Surrogate-model predictions for real and hypothetical materials (not simulated directly):

compound, space group, system, functional, remark, result
"TiO2–B2O3–Ga2O3–ZrO2 glass (75.1 mol% TiO2, 11 mol% B2O3, 4.6 mol% Ga2O3, 9.2 mol% ZrO2)", -, -, ML-r²SCAN with HSE06's shift, a learned potential made the glass; this method failed a lab check, predicted Tauc gap 4.11 eV
cubic Cd8SeTe7, No. 216, "Cd interstitial migration, ion charge: 2, path: the easiest", ML-HSE06 on a learned potential's paths, -, migration barrier 0.58 eV
hexagonal Bi2Ca5Ge, No. 185, -, ML-r²SCAN, -, electronic permittivity 11.6
face-centered cubic Pt(110)/scheelite-type SrZnF4(001), -, -, ML-r²SCAN+rVV10 with HSE06 band edges, this method failed a lab check, electron barrier 2.63 eV
triclinic Bi2Br7Ge3ITe2, No. 1, -, ML-r²SCAN+rVV10, -, electron effective mass 0.48 electron masses
(100)-oriented cubic ClSeV surface, No. 216, -, ML-r²SCAN+rVV10, -, ionization energy 5.50 eV
SiH7F5O4Zr, Pnma, -, ML-r²SCAN+rVV10, -, electron effective mass 19.8 electron masses
trigonal platinic oxide, No. 164, C incorporated on the O sublattice, "an ML model of the study of a defect (r²SCAN+rVV10, against HSE06's band edges)", further charges may be stable, "defect's formation energy in mid-gap, under the growth that favours it 6.16 eV"